These calculated values have been blurred a little, so none is exact

crystal & space group & case & method & remark & result \\
\hline
ZnTe & F-43m & diffusing O interstitials in charge state 0, zinc-blende & approximate r2SCAN & - & activation energy for migration (in all three dimensions) 0.94 eV \\
4H-SiC & P63mc & first-neighbour pair formed by B on the C sublattice and O substituting for C & approximate HSE06 & - & stabilization energy of the pair in B_C(-1) + O_C(0) → B_C–O_C(-1) 0.93 eV \\
bixbyite In2O3 & - & 1NN complex of a vacant O site with the F_O substitutional defect & approximate HSE06 & - & +3/+2 charge-state transition energy above the VBM 2.69 eV \\
monoclinic HfO2 & P21/c & In-on-Hf substitution next to Ba at a site normally held by Hf & approximate HSE06 & the host may rearrange around Ba_Hf–In_Hf(0); the host may rearrange around Ba_Hf–In_Hf(-1) & depth of the 0/-1 level below the CBM 4.9 eV \\
BN & F-43m & V_B-V_N complex & approximate HSE06 & v_N can rearrange into a lower defect & binding energy (positive if they attract) (v_B(0) + v_N(+1) → v_B–v_N(+1)) 2.49 eV \\
wurtzite GaN & - & nearest-neighbour configuration of Si at a site normally held by Ga and the N interstitial & approximate HSE06 & - & binding energy (positive if they attract) (Si_Ga(+1) + N_i(+1) → Si_Ga–N_i(+2)) -0.68 eV \\
AlAs & F-43m & migration of interstitial Mo, zinc-blende, charge 0 & approximate r2SCAN & At the highest saddle the closed shell isn't the lowest electronic state; If the spin changes on the way, to 4 unpaired electrons, the barrier in r2SCAN could be as low as 2.25 eV; If the spin changes on the way, to 4 unpaired electrons, the barrier in HSE06 could be as low as 2.22 eV; If the spin changes on the way, to 2 unpaired electrons, the barrier in r2SCAN in the smaller cell could be as low as 2.72 eV & migration barrier (in all three dimensions) 3.45 eV \\
hexagonal La2O3 & - & O vacancy beside an Al atom occupying a La site & approximate HSE06 & - & +1/0 ionization level above the VBM 3.84 eV \\
silicon & - & one N atom in place of a host Si atom adjacent to an interstitial C atom & approximate HSE06 & - & ε(0/-1) referenced to the valence band edge 0.62 eV \\
cubic GaAs & - & Si_Ga substitution beside C at an As site & approximate HSE06 & - & fixed-charge binding energy for C_As(-1) + Si_Ga(+1) → C_As–Si_Ga(0) 0.79 eV \\
Hf0.5Zr0.5O2 in hafnia's polar orthorhombic form, with Hf and Zr in alternate (001) planes & - & gallium on the hafnium site paired with nitrogen on the oxygen site & approximate HSE06 & Ga_Hf–N_O(+4) has rearranged away from the named sites & +4/+3 transition level relative to the CBM (downward) 3.86 eV \\
wurtzite ZnO & - & Na-on-Zn substitution next to Ga at a site normally held by Zn & approximate HSE06 & a level of Na_Zn may be missing & binding energy (positive if they attract) (between neutral defects) 3.18 eV \\
Ge & - & Ni on interstitial sites in the 0 charge state, diamond-cubic & approximate r2SCAN & - & migration enthalpy (in all three dimensions) 0.04 eV \\
α-quartz SiO2 & P3221 & Hf atom occupying a Si site next to a Na atom at an interstitial site & approximate HSE06 & - & binding energy with the Fermi level at the valence band's top 0.25 eV \\
bixbyite Sc2O3 & - & substitutional N on the O sublattice paired with N replacing an O atom & approximate HSE06 & - & binding energy (attraction positive) for N_O(0) + N_O(+2) → N_O–N_O(+2) 3.92 eV \\
rhombohedral LaAlO3 & R-3c & O vacancy in the first coordination shell of an empty Al lattice site & approximate HSE06 & - & binding energy (positive if they attract) (between neutral defects) 6.73 eV \\